Surrogate-model predictions

* VB(111) grown on Ba2Nb5O9(001): ML-predicted r²SCAN+rVV10 ideal work of separation (W_sep) 2.06 J/m^2
* V2AlC(0001) grown on Hf3Al3C5(0001): ML-predicted r²SCAN+rVV10 ideal work of separation (W_sep) 3.66 J/m^2
* Nb2GaC(0001) grown on Na(110): ML-predicted r²SCAN+rVV10 ideal work of separation (W_sep) 1.49 J/m^2
* SbI3(01-12) grown on PtS(112): ML-predicted r²SCAN+rVV10 ideal work of separation (W_sep) 0.72 J/m^2
* R-3m MoB2(10-11) on P63/mmc SrIn2P2(0001): ML-predicted r²SCAN+rVV10 (remark: this method failed a lab check: work of separation) ideal work of separation (W_sep) 2.37 J/m^2
* P4/mbm Nb3B2(100) on Pm-3m RuAl(110): ML-predicted r²SCAN+rVV10 ideal work of separation (W_sep) 4.78 J/m^2
* SrPd5(0001) grown on YFeO3(110): ML-predicted r²SCAN+rVV10 (remark: this method failed a lab check: work of separation) ideal work of separation (W_sep) 1.79 J/m^2
* Ti3AlC2(0001) grown on HoHg(110): ML-predicted r²SCAN+rVV10 ideal work of separation (W_sep) 3.03 J/m^2
* Pm-3m SrHg(110) on Pnma SrSnO3(010): ML-predicted r²SCAN+rVV10 (remark: this method failed a lab check: work of separation) ideal work of separation (W_sep) 2.16 J/m^2
* Mo2N(001) grown on AgAlO2(10-10): ML-predicted r²SCAN+rVV10 (remark: this method failed a lab check: work of separation) ideal work of separation (W_sep) 1.81 J/m^2
* Pnma La2TiO5(001) on Cmc21 Cs2Se3(010): ML-predicted r²SCAN+rVV10 ideal work of separation (W_sep) 0.6 J/m^2
* Ni3Sn4(001) grown on HoS(100): ML-predicted r²SCAN+rVV10 ideal work of separation (W_sep) 1.5 J/m^2